Machine-learning estimates, not calculations

| crystal | theory | ideal work of separation (W_sep) [J m-2] |
|---|---|---|
| R-3m RbDyS2(10-14) on R-3m KLuS2(10-14) | surrogate r²SCAN+rVV10 | 1.15 |
| hexagonal V2AlC(0001) on a trigonal Sc2C(0001) substrate | surrogate r²SCAN+rVV10 | 3.5 |
| tetragonal V3B2(201) on a cubic YB6(110) substrate | surrogate r²SCAN+rVV10 | 4 |
| hexagonal Mg(0001) on a monoclinic NbTe2(20-1) substrate | surrogate r²SCAN+rVV10 | 0.79 |
| cubic RbBr(100) on an orthorhombic P2O5(100) substrate | surrogate r²SCAN+rVV10 | 0.16 |
| cubic Rh(111) on an orthorhombic Cu2GeTe3(101) substrate | surrogate r²SCAN+rVV10 | 2.46 |
| Fm-3m Ba2MgWO6(100) on P-4m2 InGaAs2(001) [zincblende (100)] | surrogate r²SCAN+rVV10 | 1.46 |
| Fm-3m LaSe(100) on P6/mmm LaGa2(10-12) | surrogate r²SCAN+rVV10 | 1.43 |